All results below come from a machine-learned surrogate that estimates what the named method would give; none is a calculation or measurement. Some random noise has been added.

In the case of interstitial Au next to interstitial Pd in diamond-cubic Ge (Fd-3m), the association energy (neutral defects, positive means attraction) from surrogate HSE06 is 1.52 eV.
The surrogate HSE06 total binding energy (energy released on assembling the neutral cluster from isolated neutral defects) for a vacancy decorated with two As and two Ge on adjacent substitutional sites in Si is about 4.4 eV.
The entry for the (In_Si + Ru_Ge) complex in zinc-blende GeSi (ordered alloy phase) records the surrogate HSE06 binding energy (positive if they attract) (between neutral defects) as 0.09 eV.
What does surrogate HSE06 give for the E_bind for neutral pair from neutral constituents (isolated defects minus complex) of an Au–Fe defect pair (Au_i–Fe_Si) in zinc-blende Si0.5Ge0.5 (ordered arrangement of the alloy atoms)? 2.3 eV.
The surrogate HSE06 value of the E_bind (energy cost of separating the pair) for neutral pair from neutral constituents for the Zn-Zn pair (Znᵢ–Znᵢ) in silicon-I is about 1.26 eV.
Next is the vacancy-dopant cluster TeP2V in diamond-cubic Ge (Fd-3m), where surrogate HSE06 puts the overall cluster binding energy (all species neutral, positive when more stable than the fully separated parts) at about 5.2 eV.
Note on a cluster of three As and one Sn substituted next to a vacancy in diamond cubic Si (Fd-3m): total neutral-cluster binding energy with surrogate HSE06 is 5.62 eV.
Note on substitutional W on the Ge site paired with substitutional Co on the Si site (W_Ge–Co_Si) in zincblende Si0.5Ge0.5 (F-43m, ordered alloy structure): binding energy Eb (neutral defects, > 0 is attractive) with surrogate HSE06 is 1.3 eV.
